Machine-learning estimates, not calculations

With estimated HSE06, we obtain for a Te atom occupying an O site next to an extra, interstitial O atom in monoclinic ZrO2 a reaction energy gain for Te_O(+2) + O_i(0) → Te_O–O_i(+2) of 2.17 eV.
Calculations on F substituting for O and the Ni interstitial side by side in monoclinic HfO2 with surrogate HSE06 yield a complex binding energy, F_O(+1) + Ni_i(-2) → F_O–Ni_i(-1) of 1.02 eV.
Calculations on a single C interstitial directly beside substitutional Hf on the Al site in sapphire (Al2O3) with estimated HSE06 yield a binding energy (positive if they attract) (Fermi level at the valence band's top) of -1.67 eV.
Calculations on the Cr_i-H_i complex in zinc-blende InP (space group F-43m) with estimated HSE06 yield a binding energy (positive if they attract) (Fermi level at the conduction band's bottom) of 0.79 eV.
Calculations on K at an interstitial site in the first coordination shell of F at an interstitial site in Hf0.5Zr0.5O2 in hafnia's polar orthorhombic form, with Hf and Zr in alternate (001) planes with surrogate HSE06 yield a binding energy (positive if they attract) (Fermi level at the conduction band's bottom) of 0.4 eV.
Calculations on Mg replacing a Si atom next to Te at a Si site in 4H-SiC with ML-estimated HSE06 yield a defect-pair binding energy for Mg_Si(-2) + Te_Si(+1) → Mg_Si–Te_Si(-1) of 1.12 eV.
Calculations on Hf on Ga's site next to S on N's site in wurtzite GaN with surrogate HSE06 yield a binding energy (positive if they attract) (Fermi level at the valence band's top) of -0.75 eV.
Calculations on a complex of a single S atom replacing As and the Ta_Ga substitutional defect at nearest-neighbour separation in zinc-blende GaAs with ML-estimated HSE06 yield a binding energy (positive if they attract) (S_As(+1) + Ta_Ga(0) + e⁻ → S_As–Ta_Ga(0)) of 0.38 eV.
Calculations on a nearest-neighbor pair of strontium at a titanium site and sulfur in place of one oxygen atom in anatase TiO2 with ML-estimated HSE06 yield a pair binding energy at total charge +4 of 1.64 eV.
With estimated HSE06, we obtain for the nearest-neighbour configuration of the Sr_La substitutional defect and As occupying one O site in hexagonal La2O3 (space group P-3m1) a binding energy for all-neutral constituents of 2.37 eV.
With estimated HSE06, we obtain for the Li interstitial and an interstitial Li atom on neighbouring sites in β-Ga2O3 a binding energy for Li_i(+1) + Li_i(+1) → Li_i–Li_i(+2) of -0.19 eV.
Calculations on arsenic at a germanium site paired with selenium at a germanium site in Ge-I with ML-predicted HSE06 yield a charge-neutral pair binding energy of 0.42 eV.
With ML-HSE06, we obtain for the 1NN complex of an interstitial Fe atom with Sb at a site normally held by Sn in cassiterite (SnO2) a defect-pair binding energy for Sb_Sn(+1) + Fe_i(0) → Sb_Sn–Fe_i(+1) of 0.05 eV.
With ML-estimated HSE06, we obtain for a complex of a Se_Si substitution and interstitial Na in silicon a binding energy with pair and constituents neutral of 0.57 eV.
With ML-estimated HSE06, we obtain for one Na atom in place of a host Cu atom and Be on the Cu sublattice on neighbouring sites in cuprite (Cu2O) an energy gain upon Be_Cu(-1) + Na_Cu(0) → Be_Cu–Na_Cu(-1) of 0.14 eV.
With ML-estimated HSE06, we obtain for Li in place of one Ge atom next to the O vacancy in rutile GeO2 (space group P42/mnm) a binding energy when E_F lies at mid-gap of 3.4 eV.
Calculations on the Cl-on-Te substitution in the first coordination shell of the Mn interstitial in ZnTe (space group F-43m) with ML-predicted HSE06 yield a binding energy (positive if they attract) (Fermi level at the conduction band's bottom) of 0.64 eV.
Calculations on Be on the La site next to F at an O site in rhombohedral LaAlO3 with ML-predicted HSE06 yield an energy lowering upon pairing, Be_La(0) + F_O(+1) → Be_La–F_O(+1) of 0.36 eV.
With surrogate HSE06, we obtain for a pair made of an interstitial vanadium atom and a substitutional Y impurity at the Si site in α-quartz SiO<sub>2</sub> a binding energy (isolated defects minus complex) for n-type limit, E<sub>F</sub> = E<sub>c</sub> of -0.08 eV.
Calculations on the C_Se-V_Se complex in 2H-WSe2 (space group P63/mmc) with ML-HSE06 yield a binding energy with pair and constituents neutral of 1.08 eV.
With estimated HSE06, we obtain for Be on B's site next to Ga on B's site in hexagonal BN a binding energy (positive if they attract) (Fermi level at the valence band's top) of 0.46 eV.
Calculations on substitutional Ga on the S site paired with the As-on-S substitution at nearest-neighbour distance in zinc-blende ZnS with ML-estimated HSE06 yield a defect-pair binding energy for As_S(-1) + Ga_S(+1) → As_S–Ga_S(0) of 1.02 eV.
Calculations on a complex of substitutional Sn on the Cd site and the Cl_Te substitutional defect at nearest-neighbour separation in sphalerite-type CdTe with ML-predicted HSE06 yield a binding energy with pair and constituents neutral of 0.67 eV.
With ML-estimated HSE06, we obtain for Hf occupying one Al site immediately neighbouring a single Na interstitial in wurtzite AlN (space group P63mc) a binding energy with the Fermi level at mid-gap of -0.41 eV.